A fitted model's guesses for real and hypothetical materials (not simulated directly):

ML-r2SCAN meta-GGA run on Bi7InV24O72 [C2], (10-1) surface finished: ionization energy = 7.81 eV
an ML model of a dielectric-dependent hybrid + spin-orbit coupling run on junction between bismuth scandate and strontium stannate, pseudomorphic on GdGaO₃(001) (remark: this method failed a lab check) finished: electron barrier from the first layer into the second = -0.43 eV
ML-r2SCAN meta-GGA run on LaRh₆Sn [No. 225] finished: predicted band gap = 0.00 eV
an ML model of a dielectric-dependent hybrid + spin-orbit coupling run on junction between sodium antimonate and calcium stannate, pseudomorphic on LSAT(001) (remark: this method failed a lab check) finished: hole barrier from the first layer into the second = -0.16 eV
ML-r2SCAN meta-GGA run on Na2HPO4 [P21/c], (001) surface, from the bulk band edges finished: ionization energy = 6.25 eV
ML-r2SCAN meta-GGA run on Ba2Ni2Rh [P-3m1] finished: shear modulus = 10.7 GPa
ML-r²SCAN+rVV10 with HSE06 band edges run on YZn(110) (Pm3̄m) on a sodium hydride (100) (Fm3̄m) substrate (remark: this method failed a lab check) finished: electron barrier = 1.24 eV
ML-r2SCAN meta-GGA run on a-(B₂O₃)₀.₇₅₇(HfO₂)₀.₁₉₈(La₂O₃)₀.₀₄₅ (remark: a learned potential made the glass) finished: static dielectric constant = 5.78
ML-HSE06 hybrid DFT run on Na₂Ni₃Cl₈ [No. 166] finished: predicted band gap = 4.30 eV
ML-r2SCAN meta-GGA run on La₂TiPt₄V₃ [No. 111] finished: formation energy = -0.78 eV per atom
ML-r2SCAN meta-GGA run on LuInO₃ [No. 185] finished: electronic permittivity = 4.15
ML-r²SCAN+rVV10 run on BaSn3S4 [P21/m] finished: predicted band gap = 1.22 eV